Machine-learning estimates, not calculations

ML-r2SCAN predicts that interstitial Al, q = +1 in InP (zinc-blende) has a migration barrier of 1.23 eV. surrogate HSE06 predicts that interstitial C, q = +2 in ZrO2 (P42/nmc) (tetragonal) has a migration energy of 1.22 eV. estimated r2SCAN gives migration of interstitial Si in CaF2 (Fm-3m) (fluorite-type, charge 0) an energy barrier for diffusion (excluding formation) of 0.87 eV. ML-predicted r2SCAN gives Ga-site Nb with an adjacent Ga vacancy in the -2 charge state in GaP (F-43m) (zinc-blende) an energy barrier for diffusion (excluding formation) of 2.21 eV. estimated r2SCAN gives Ru_Ni bound to a nearest-neighbour Ni vacancy in Ni (Fm-3m) (fcc) a migration barrier of 1.4 eV. ML-predicted HSE06 predicts that interstitial Fe atoms in the +1 charge state in α-Al2O3 has a rate-limiting migration barrier of 2.6 eV. estimated HSE06 gives mobile interstitial B [0] in SiGe (F-43m) (ordered zinc-blende) a migration enthalpy of 0.86 eV. surrogate r2SCAN predicts that tungsten migration by the interstitial mechanism in Si2N2O (Cmc21) (orthorhombic, charge 0) has an activation energy for migration of 1.01 eV. estimated r2SCAN gives the +1 state of the interstitial B atom in wurtzite ZnO an activation energy for migration of 1.15 eV. ML-r2SCAN predicts that Ru in interstitial configuration, q = 0 in InGaAs2 (ordered zinc-blende) has a migration barrier of 0.6 eV. ML-estimated r2SCAN gives Sb_i [0] in SiO2 (α-quartz) a migration enthalpy of 0.65 eV. estimated r2SCAN gives the As_C–V_C complex in the +1 charge state in 3C-SiC a kinetic barrier to long-range diffusion of 5.35 eV. surrogate r2SCAN predicts that migration of interstitial Pd in Si3N4 (P63/m) (β-phase, charge +1) has an activation energy for migration of 0.18 eV. ML-estimated r2SCAN gives the +3 state of Cl(O) diffusing via V(O) in ZrSiO4 (I41/amd) (zircon-type) a long-range migration barrier of 2.72 eV. ML-predicted HSE06 predicts that B_i in the +3 charge state in GeO2 (rutile) has a long-range migration barrier of 1 eV. surrogate r2SCAN predicts that Ge hopping via vacancies in Pt (Fm-3m) (fcc, on Pt's site, paired with a vacancy of Pt) has a migration enthalpy of 0.95 eV. ML-predicted HSE06 predicts that Al interstitial in the +3 charge state in ZnS (F-43m) (zinc-blende) has a migration energy of 1.51 eV. ML-predicted HSE06 predicts that Pd on interstitial sites with charge +2 in La2O3 (hexagonal) has a diffusion barrier of 1.49 eV. surrogate r2SCAN predicts that vacancy-assisted La on B sites (with V_B) carrying total charge -3 in BN (F-43m) (zinc-blende) has a migration barrier of 3.92 eV. estimated HSE06 gives interstitially diffusing Re carrying total charge +1 in HfZrO4 (Pc) (ordered ferroelectric) a diffusion barrier of 2.06 eV. ML-estimated r2SCAN gives mobile interstitial Br, q = +1 in zinc-blende ZnSe a migration barrier of 0.63 eV. ML-predicted r2SCAN gives the C_Rh–V_Rh complex in Rh (fcc) a migration enthalpy of 1.18 eV. ML-predicted HSE06 gives diffusing Mn interstitials, q = +1 in bixbyite Y2O3 a migration barrier of 0.83 eV. ML-r2SCAN gives W substituting Si and migrating via a Si vacancy with charge -2 in Si (Fd-3m) (diamond-cubic) a diffusion barrier of 2.01 eV.